Sr4Hf3TiO12 (Cm), (010) surface, from the bulk band edges by ML-HSE06 hybrid DFT → VBM depth below vacuum 6.7 eV
(110)-oriented SnMoF6 surface (C2/m, No. 12), from the bulk band edges by ML-r²SCAN+U → VBM depth below vacuum 6.7 eV
CaGeSe6S6 (P21), (001) surface, from the bulk band edges by ML-r²SCAN+rVV10 → VBM depth below vacuum 5.9 eV
PON (Ima2), (100) surface, from the bulk band edges by ML-HSE06 hybrid DFT → VBM depth below vacuum 10.6 eV
Nd2NiMnO6 (R-3), (14-50) surface, from the bulk band edges by ML-HSE06 hybrid DFT (remark: 4f levels left out) → VBM depth below vacuum 6.6 eV
(1-11)-oriented C6H12P6O2N8Cl6 surface (P-1, No. 2), from the bulk band edges by ML-HSE06 hybrid DFT → VBM depth below vacuum 7.4 eV
(001)-oriented AgIn3P2S2 surface (P-4m2, No. 115), from the bulk band edges by ML-HSE06 hybrid DFT → VBM depth below vacuum 5.8 eV
FrPrMo2O8 (P4/nnc), (100) surface, from the bulk band edges by ML-HSE06 hybrid DFT (remark: 4f levels left out) → VBM depth below vacuum 8.2 eV
(110)-oriented LaZn2AsN4 surface (I-42m, No. 121), from the bulk band edges by ML-r2SCAN meta-GGA → VBM depth below vacuum 4.3 eV
(100)-oriented AlBiF6 surface (Fm-3m, No. 225), from the bulk band edges by ML-r2SCAN meta-GGA → VBM depth below vacuum 9.1 eV
(100)-oriented Sn7SiO16 surface (Immm, No. 71), from the bulk band edges by ML-HSE06 hybrid DFT → VBM depth below vacuum 9.0 eV
K3Ac(BO3)2 (P-3m1), (01-13) surface, from the bulk band edges by ML-r2SCAN meta-GGA → VBM depth below vacuum 3.8 eV
(11-20)-oriented Y3NiInS7 surface (P6_3, No. 173), from the bulk band edges by ML-r2SCAN meta-GGA → VBM depth below vacuum 4.9 eV
(11-20)-oriented Na6Pb3P4S16 surface (R3m, No. 160), from the bulk band edges by ML-r2SCAN meta-GGA → VBM depth below vacuum 5.3 eV
(001)-oriented Bi2FeO5 surface (I4_1/a, No. 88), from the bulk band edges by ML-r2SCAN meta-GGA → VBM depth below vacuum 5.3 eV
(010)-oriented SrNiF4 surface (Cmc2_1, No. 36), from the bulk band edges by ML-HSE06 hybrid DFT → VBM depth below vacuum 8.5 eV